Surrogate-model predictions

compound & method & remark & W_sep [J m⁻²] \\
\hline
tetragonal KrF2(101) grown on rhombohedral LaCuO2(01-12) & ML-predicted r2SCAN+rVV10 & - & 2.19 \\
cubic HfN(100) grown on rock-salt NaH(100) & ML-predicted r2SCAN+rVV10 & this method failed a lab check: work of separation & 0.62 \\
Pnma TiB(101) on Im-3m Ta(110) & ML-predicted r2SCAN+rVV10 & - & 4.52 \\
HfC(110)–Ni(111) interface & ML-predicted r2SCAN+rVV10 & this method has passed no lab check, and failed one on pairs that react & 4.6 \\
orthorhombic Cs2P3(001) grown on tetragonal Ag2BaGeS4(001) & ML-predicted r2SCAN+rVV10 & - & 0.36 \\
cubic AcH2(110) grown on orthorhombic Ru2Si(010) & ML-predicted r2SCAN+rVV10 & - & 1.88 \\
hexagonal NbAu2(10-11) grown on cubic NbO(100) & ML-predicted r2SCAN+rVV10 & - & 3.54 \\
rhombohedral Ti8C5(01-12) grown on h-YInO3(10-10) & ML-predicted r2SCAN+rVV10 & this method failed a lab check: work of separation & 2.73 \\
Fd-3m LaNi2(100) on Fm-3m KBr(100) & ML-predicted r2SCAN+rVV10 & this method failed a lab check: work of separation & 0.29 \\
orthorhombic CuTe(001) grown on orthorhombic GeS(100) & ML-predicted r2SCAN+rVV10 & this method failed a lab check: work of separation & 0.33 \\
orthorhombic SiS2(010) grown on rhombohedral Bi2Te3(0001) & ML-predicted r2SCAN+rVV10 & - & 0.2 \\
B2 TiRe(110) grown on hexagonal Dy(10-10) & ML-predicted r2SCAN+rVV10 & - & 3.34 \\
Pbcn FeAl3Si2(001) on Fm-3m TbAs(100) & ML-predicted r2SCAN+rVV10 & - & 1.93 \\
cubic YbHg(100) grown on SiO2(001) [P41212] & ML-predicted r2SCAN+rVV10 & this method failed a lab check: work of separation & 2.91 \\
hexagonal Cr2AlC(0001) grown on tetragonal NaMgAs(001) & ML-predicted r2SCAN+rVV10 & this method failed a lab check: work of separation & 0.67 \\
trigonal Co2AlSi2(11-20) grown on TiO2(110) [P42/mnm] & ML-predicted r2SCAN+rVV10 & this method failed a lab check: work of separation & 1.34 \\
cubic LuPd(110) grown on rhombohedral AlF3(01-12) & ML-predicted r2SCAN+rVV10 & this method failed a lab check: work of separation & 0.88 \\
hexagonal Ta5N6(0001) grown on TaN(11-20) [P-6m2] & ML-predicted r2SCAN+rVV10 & - & 3.09 \\
R-3m AgScO2(01-12) on F-43m SiGe(110) & ML-predicted r2SCAN+rVV10 & - & 1.46 \\
tetragonal CuAu(001) grown on hexagonal AuSn(10-10) & ML-predicted r2SCAN+rVV10 & - & 2.23 \\
hexagonal HfB2(10-11) grown on B2 HoRh(111) & ML-predicted r2SCAN+rVV10 & - & 3.55 \\
hexagonal Mg(10-10) grown on trigonal CaZn2As2(10-11) & ML-predicted r2SCAN+rVV10 & this method failed a lab check: work of separation & 0.78 \\
cubic CdF2(111) grown on cubic SrTiO3(100) & ML-predicted r2SCAN+rVV10 & - & 0.86 \\
Pt3Sn(111) on Li2SiO3(100) (lithium metasilicate structure) & ML-predicted r2SCAN+rVV10 & this method failed a lab check: a work of adhesion's change between two substrates & 0.58 \\